Rough figures, taken from calculations and perturbed at random

[approximate HSE06] monoclinic HfO2 (P21/c), Lu_Hf–Zr_Hf complex: binding energy (positive if they attract) (between neutral defects) = -0.51 eV